Estimated by a model fitted to DFT

With ML-predicted r2SCAN+rVV10, we obtain for CaCu5-type ThIr5 (0001) deposited on rhombohedral indium fluoride (0001) (remark: this method failed a lab check: work of separation) an interfacial work of separation of 1.8 J/m^2.

With ML-predicted r2SCAN+rVV10, we obtain for tetragonal Ir3Si (110) deposited on B2 HoMg (110) an interfacial work of separation of 4.5 J/m^2.

With ML-predicted r2SCAN+rVV10, we obtain for Im-3m Fe(110) on Pm-3m HfIr3(100) an interfacial work of separation of 5.1 J/m^2.

Calculations on P4/mbm V3B2(201) on I4/mmm MoSi2(001) with ML-predicted r2SCAN+rVV10 yield an interfacial work of separation of 4 J/m^2.

Calculations on P63/mmc Os(0001) on P4/mmm TiAl(101) with ML-predicted r2SCAN+rVV10 yield an interfacial work of separation of 5.9 J/m^2.

With ML-predicted r2SCAN+rVV10, we obtain for rhombohedral ZnPdF6 (0001) deposited on hexagonal molybdenum disulfide (0001) an interfacial work of separation of 0.4 J/m^2.

Calculations on Cmcm Y3Ge4(001) on Fm-3m SrF2(111) with ML-predicted r2SCAN+rVV10 (remark: this method failed a lab check: work of separation) yield an interfacial work of separation of 0.8 J/m^2.

With ML-predicted r2SCAN+rVV10, we obtain for hexagonal cobalt (0001) deposited on cubic KHgF3 (110) (remark: this method failed a lab check: work of separation) an interfacial work of separation of 1.7 J/m^2.